Output of a DFT surrogate for materials that may not exist (not first-principles results).

Compound, Space group, Theory, Hole effective mass mp* [m0]
potassium copper tantalum sulfide (K3Cu3Ta2S8), C2/c, ML-r2SCAN+rVV10, 3.2